These calculated values have been blurred a little, so none is exact.

Question: For In for Ge in plane 2 (site 3, with 1 Ge and 3 Si as neighbours) at a contact of amorphous Ti0.33(Si,Ge)0.67 on Si0.5Ge0.5, sample 3, what is the electron Schottky barrier shift ΔφBn in approximate r2SCAN (VASP, relaxed)? Answer: 0.19 eV.
For a nearest-neighbor C(O)–Sn(In) pair in c-In2O3, approximate hybrid DFT (HSE06) gives the metastable transition level (4+/3+) below Ec as about 0.64 eV.
Within the approximate hybrid DFT (HSE06) approximation, the double acceptor level (−/2−) above Ev for a nearest-neighbor O(As)–V(Ga) pair in cubic GaAs takes the value about 0.5 eV.
With exchange and correlation described by approximate hybrid DFT (HSE06), the ΔEm for 3D migration for interstitial In diffusion in rock-salt MgO (Fm-3m, cubic, 1+ charge state) is about 0.5 eV.
At the approximate r2SCAN+rVV10 with HSE06 band edges level, the Ec(Mo0.75W0.25S2) - Ec(MoSe2) for monolayer W0.25Mo0.75S2 stacked on monolayer MoSe2 is -0.32 eV.
In the approximate hybrid DFT (HSE06) description of Mg on Hf's site next to Ta on Hf's site in monoclinic HfO2 (P21/c), the complex binding energy (positive = bound) for EF = Ev + Eg/2 is 0.4 eV.
